Note: every value here is a machine-learned estimate of the named method's result; none was calculated or measured. Some random noise has been added.

The estimated r2SCAN functional places the interface segregation energy (lowest-energy interface site minus semiconductor bulk site) for Cd on Si(111) with substitutional sulfur at the interface (remark: an idealized interface) at -2.07 eV.
When an interstitial fluorine atom at the junction of HfGe and Ge(110) (remark: an idealized interface) is treated with estimated r2SCAN, the dopant segregation energy is -1.5 eV.
The entry for interstitial titanium held at the vacancy-dopant cluster Bi3V in diamond-cubic Ge (Fd-3m) records the estimated HSE06 trap binding energy (last interstitial only, all species neutral, positive if trapped) as 1.5 eV.
Estimated r²SCAN+rVV10 | the TiN(001)/N-ended TaN(10-12) (tungsten carbide structure) junction incorporating 2.3 atoms of oxygen per square nanometre (remark: this method has passed no lab check, and failed one on pairs that react) | film-substrate work of separation (including relaxation, with the impurity remaining on the surface where it is more stable) | 1.5 J/m2
For reference, the estimated HSE06 binding energy (positive if they attract) (between neutral defects) for the S–Ag complex (S_Si–Ag_Si) in Si-I is 2.2 eV.
The estimated HSE06 value of the E_bind (> 0 is attractive) for neutral defects for Br on the N site next to vanadium at an interstitial site in hexagonal boron nitride is 2.22 eV.
Entry for tellurium substituting for Ge placed at the Gd3Si5-on-Ge(111) interface (remark: an idealized interface): estimated r2SCAN segregation energy (energy change on moving the dopant from inside the semiconductor to its most stable interface site) = -1.8 eV.
The short answer is that the estimated HSE06 binding energy Eb (neutral defects, isolated defects minus complex) for Br on As's site next to Ti on Ga's site in CuAu-I ordered InGaAs2 (P-4m2, an ordered alloy) is 0.49 eV.
At the estimated HSE06 level, the pair binding energy (positive means attraction) for neutral pair from neutral constituents for H on O's site next to interstitial H in HfO2 (Pca21) is about 2.65 eV.
With estimated r2SCAN, the segregation energy per dopant atom for the tantalum interstitial at the boundary between SiGe(001) and a film of HfMo2 (remark: an idealized interface) is about -3.5 eV.
At the estimated r2SCAN level, the relaxed work of adhesion for HfSi2(111) (C49 structure) covered first with oxygen at an areal density of 9.6 nm^-2 and then with Nb(110) (remark: not checked against measurements) is 1.03 J/m2.
What does estimated r2SCAN give for the best-site segregation energy of one tellurium atom in place of a host Ge atom where Hf5Ge3 (Mn5Si3 type) meets Ge(111) (remark: an idealized interface)? -2.2 eV.
The estimated r2SCAN number for the dopant segregation energy (best interface site relative to the semiconductor interior, negative if the interface is preferred) of a single carbon interstitial at the interface between LuSi and SiGe(001) (remark: an idealized interface) is about -2.45 eV.
In this work, the sequential binding energy (energy with which the preformed neutral cluster holds one further neutral interstitial) for the defect in silicon (Si) made by adding an interstitial aluminum atom to the Sb4V cluster at the estimated HSE06 level is 2.5 eV.
For one sodium atom in an interstitial position at an interface site in the Sn (white tin)/SiGe(110) stack (remark: an idealized interface), the estimated r2SCAN minimum segregation energy (interface minus semiconductor interior, at the most favourable site) is -1.1 eV.
